According to ML-r2SCAN+rVV10 with HSE06 band edges, Fe(110) on HfO2(210) (polar orthorhombic hafnia structure) has an electron barrier of 2.33 eV.